Compound & Space group & Case & Functional & Remark & Result \\
\hline
yttrium carbide (Y$_4$C$_7$) & P2$_1$/c & boron-for-carbon substitution, Δμ at the growth limit of lowest defect ΔH$_f$ & ML-r²SCAN with HSE06 band edges & further charges may be stable & midgap formation energy 0.87 eV \\
Mg-Ti-In-Sn compound Mg$_4$Ti$_{20}$InSn$_7$ & Cm & - & ML-GGA-PBEsol & - & shear modulus μ 45.9 GPa \\
Cr5 Ir2 S4 Sn1 Te8 & I4/mmm & - & ML-r²SCAN & - & average linear thermal expansivity at T = 300 K 11.6 ppm/°C \\
strontium rhodium silicide (Sr$_2$Rh$_5$Si$_4$) & Fmmm & Si and Rh on each other's sites, charge: 0 & ML-r²SCAN & - & E$_f$ (close antisite pair) 2.13 eV \\
Ga7YSi8O28 & P1 & - & ML-r²SCAN & - & estimated band gap 4.78 eV \\
Y-Cu-Zn compound YCuZn & Pnma & - & ML-r²SCAN & - & enthalpy of formation -0.34 eV/atom \\
O2Pt6Ge3 & P-62m & - & ML-r²SCAN & - & plasma energy ħω_p 3.26 eV \\
TiPdGe on c-BN(001) & - & - & ML-r²SCAN with HSE06 band edges & this method failed a lab check & electron Schottky barrier 3.09 eV \\